Within ML-r²SCAN, Ir in Al at 700 K is found to have a free energy change per solute atom on segregation from the bulk to grain boundaries of -0.62 eV.

F vacancy in Ca5V3O12F in P63/m was studied in ML-DD-RSH-CAM (remark: further charges may be stable), where its transition level ε(0/-) measured from the VBM equals 7.05 eV.

fluorine in nickel at 400 K was studied in ML-r²SCAN, where its free energy change per solute atom on segregation from the bulk to grain boundaries equals -1.49 eV.

Within ML-r2SCAN+rVV10, Sn(100) on Pt-ended PtCoO2(0001) (delafossite structure) (remark: this method failed a lab check) is found to have a reversible work per unit area to separate the interface into two free surfaces of 4.07 J/m^2.